Properties predicted by machine learning for known or invented materials:

ML-r²SCAN run on tetragonal Al7Si3Ru8Pt3 (P-4m2) finished: imaginary part of the dielectric constant at a wavelength of 633 nm = 16
ML-r²SCAN run on tetragonal SrPd9Si4 (I4/mcm) finished: maximum Drude plasma frequency = 3.4 eV
ML-r²SCAN run on tetragonal Sc5GeTe4 (I4/m) finished: ΔHf (incl. SOC) = -1.3 eV atom⁻¹
ML-r2SCAN+U shifted to the HSE06 gap run on CrVF4 (C2) finished: static electronic birefringence = 0.08